Learned estimates of DFT results for possibly hypothetical materials

Within ML-DFT-r2SCAN, Ti5Sb12Os3Ru6 [R3m, no. 160] is found to have a sunlight absorbed by an opaque piece of 48.8 %.

Within ML-r2SCAN+rVV10, K3Al2GaC3 (potassium aluminum gallium carbide) [P-1, no. 2] (at 300 K) is found to have a median speed (heat carriers) of 3.46 km/s.

amorphous Te24.2Si8.1Al1.3O66.4 was studied in ML-r2SCAN with HSE06's shift (remark: a learned potential made the glass; this method failed a lab check), where its refractive index at 633 nm equals 2.001.

GeS2 [I-42d, no. 122] was studied in ML-r2SCAN+rVV10 and r2SCAN, where its largest longitudinal g equals 27 mV m/N.

Within ML-r2SCAN+rVV10 and r2SCAN, Be(AsF6)F [P-1, no. 2] is found to have a strongest infrared line of 795 cm-1.

SnS (tin sulfide) [P21/m, no. 11] (at 300 K) was studied in ML-r2SCAN+rVV10, where its lattice thermal conductivity (c) equals 1.14 W/(m K).

Within ML-DFT-r2SCAN, the Mo-Hf compound Mo3Hf [Cmmm, no. 65] is found to have a resistivity times mean free path of 8.0 ×10⁻¹⁶ Ω m².

Within ML-HSE06+SOC, the Hg0.25Cd0.5625Mg0.1875Te/CdSTe (Te content 93.75%) heterojunction on CdTe(001) is found to have an estimated first layer's gap of 1.11 eV.

the Ba-Pd-Al compound BaPd2Al [R-3m, no. 166] was studied in ML-DFT-r2SCAN, where its absorption of a small sphere in water (400 to 700 nm) equals 29.2 μm²/μm³.

Within ML-r2SCAN+U+rVV10, Na3LiNi6Ge2O10 [P21/c, no. 14] is found to have a largest atomic moment of 1.59 μB.

the In-Zn compound In5Zn [P-62m, no. 189] was studied in ML-DFT-r2SCAN, where its universal anisotropy index equals 1.23.

Within ML-r2SCAN+rVV10, Ni(001) deposited on Bi2O3(010) (bismite structure) (remark: this method failed a lab check) is found to have a work of adhesion (at most twice the metal's surface energy) of 1.31 J/m².

the Mg-Rh-Au compound Mg8RhAu2 [C2/m, no. 12] was studied in ML-DFT-r2SCAN, where its highest plasma frequency equals 6.12 eV.

Ni6PbAs (nickel lead arsenide) [C2/m, no. 12] was studied in ML-DFT-r2SCAN, where its elastic constant (C66) equals 61.7 GPa.

Within ML-DFT-r2SCAN, the Mg-Ni-Pt compound MgNi2Pt3 [Cmmm, no. 65] is found to have a highest plasma frequency of 5.40 eV.

Ni2Si(001) on a TiSi2(001) [Fddd] substrate was studied in ML-r2SCAN+rVV10, where its contact potential equals 1.13 eV.

the Sr-Ba-In compound SrBa3In2 [C2/m, no. 12] was studied in ML-DFT-r2SCAN, where its plasmonic quality −ε1/ε2 at 633 nm equals 0.26.

BeMgSi2As4 [P-6m2, no. 187] was studied in ML-DFT-r2SCAN, where its Young's modulus equals 105 GPa.

the Sr-Co-Tc compound SrCo2Tc2 [Fd-3m, no. 227] was studied in ML-DFT-r2SCAN, where its unscreened plasma energy of free electrons equals 2.98 eV.

Bi4As2O11 [P-1] was studied in ML-r2SCAN shifted to the HSE06 gap, where its efficiency of an ideal solar cell 0.5 μm thick by direct absorption equals 0.0 %.

Within ML-DFT-r2SCAN, TaMnNb2CoMo6W [Cm] is found to have a colour CIELAB (L*) of 81.9.

CaMo2O7 (calcium molybdenum oxide) [P21, no. 4] was studied in ML-DFT-r2SCAN, where its strongest infrared line's intensity equals 1547 km/mol.

Sr13Mg2Al3Ag15 [Cmm2] was studied in ML-DFT-r2SCAN, where its sunlight absorbed by an opaque piece equals 32.1 %.

Sr3CaNi2Mo2O12 [P1] was studied in ML-r2SCAN+U, where its distance to the next valence band of its spin equals 0.007 eV.

La5Cu4Ag [P4/mmm] was studied in ML-DFT-r2SCAN, where its universal anisotropy index equals 0.079.

Within ML-r2SCAN+rVV10, Sr6La8Y4O3 [I4/mmm] is found to have a Young's modulus of 49.0 GPa.

Within ML-r2SCAN shifted to the HSE06 gap, AgPtN3 (silver platinum nitride) [C2/m, no. 12] is found to have a birefringence at long wavelengths of 1.10.

BaCaTe16W12 [P6/mmm, no. 191] was studied in ML-r2SCAN+rVV10, where its reflectance (633 nm) equals 37.8 %.

Within ML-DFT-r2SCAN, Zr3Cu4Si4 (zirconium copper silicide) [Pmmm, no. 47] is found to have an estimated band gap with spin-orbit coupling of 0.00 eV.

Pr2Bi4WS2O18 [Pca21, no. 29] was studied in ML-DFT-r2SCAN, where its largest harvesting figure equals 1.95 GPa.

the Y-Ru-Ga-Au compound Y2RuGa4Au2 [I4/mmm, no. 139] was studied in ML-DFT-r2SCAN, where its interband ε2 (3 eV) equals 13.5.

Within ML-DFT-r2SCAN, BaRh4P2 [P42/mnm] is found to have a unscreened plasma energy of free electrons of 3.93 eV.